Learned estimates of DFT results.

crystal, symmetry, system, functional, remark, result
TlGeCl₃, Pc, carriers: holes, "ML-HSE06 with spin-orbit coupling where it matters, averaged at 300 K, over all directions", -, mean hole mass in HSE06 0.86 mₑ
SnLu₃O, P4/mbm, -, ML-r²SCAN+rVV10, -, bulk modulus 94 GPa
amorphous Sc0.8Hf0.2O1.6 on Ge, -, -, ML-r²SCAN with hybrid band edges, a learned potential made the glass; this method failed a lab check, electron barrier 2.68 eV
RhTeAt, C2/m, -, ML-r²SCAN+rVV10, -, electron effective mass 0.41 m_e
CuAlTh₂Sr, Pbca, (010) surface plane, ML-DFT-r2SCAN, -, work function 2.61 eV
RhAlGe, Pnma, (210) surface plane, ML-DFT-r2SCAN, -, surface energy 1.12 J/m2
amorphous As55Ge10Se35, -, -, ML-r²SCAN with HSE06's shift, a learned potential made the glass; this method failed a lab check, estimated Tauc gap 1.20 eV
1L WSi₂N₄ in contact with tantalum carbide (100), -, -, ML-r²SCAN+rVV10 with HSE06 band edges, this method failed a lab check, electron barrier 0.39 eV
a-Ge₀.₈B₀.₂O₁.₉/gallium nitride stack, -, -, ML-r²SCAN with hybrid band edges, a learned potential made the glass; this method failed a lab check, electron barrier 1.41 eV
Be₆Si₅O₁₂, I-43m, -, ML-DFT-r2SCAN, -, estimated band gap 5.34 eV
Cu(111) on BaSO4(001) (baryte structure), -, -, ML-r²SCAN+rVV10 with HSE06 band edges, -, electron barrier 4.18 eV
C₆H₁₄N₄S₂, P-1, "neutral v_N defect, μ_N at the N-rich limit", ML-r²SCAN+rVV10, -, formation energy 1.54 eV
Sn₂AgPdLa, P4/nmm, -, ML-DFT-HSE06, -, estimated band gap 0.00 eV
ZnRh₅Mo₄, P4/mmm, (100) surface plane, ML-DFT-r2SCAN, -, surface energy 2.76 J/m2
Th₃Si₆Sb₄Ir₂, P6₃/mmc, (0001) surface plane, ML-DFT-r2SCAN, -, work function 4.61 eV
PdBi₂ on top of Ga₂AsP (110), -, -, ML-DFT-r2SCAN, -, interface energy 0.76 J/m²
CdCo gate electrode on a-SiO₂, -, -, ML-DFT-r2SCAN, a learned potential made the glass; this method failed a lab check, effective work function 3.76 eV
Pm-3m CuAu3(111) on Fm-3m HfO2(111), -, -, ML-r²SCAN+rVV10 with HSE06 band edges, this method failed a lab check, electron barrier 2.19 eV
Al₀.₆₂₅Ga₀.₃₇₅As₀.₂₅Sb₀.₇₅/Al₀.₁₂₅Ga₀.₈₇₅As₀.₁₈₇₅Sb₀.₈₁₂₅ heterostructure grown on AlSb(110), -, -, ML-HSE06+SOC, this method failed a lab check, hole barrier from the first layer into the second -0.24 eV
yttrium oxyfluoride (0001) with a platinum (001) overlayer, -, -, ML-r²SCAN+rVV10 with HSE06 band edges, -, electron barrier 4.26 eV
glassy Ge₄₄Sb₁₀Se₃₁Te₁₅, -, -, ML-r²SCAN with HSE06's shift, a learned potential made the glass; this method failed a lab check, estimated Tauc gap 0.55 eV
PuSm₃O₄Cl₄, Pmm2, -, ML-DFT-r2SCAN, -, mean lattice thermal conductivity with one isotope of each element at 300 K by the Boltzmann equation in r2SCAN 3.23 W/(m K)
ZnMgTeSe, R3m, -, ML-DFT-HSE06, -, electronic permittivity 5.68
Rh₂Ca₁₃, Pbcm, -, ML-DFT-r2SCAN, -, bulk modulus 21.3 GPa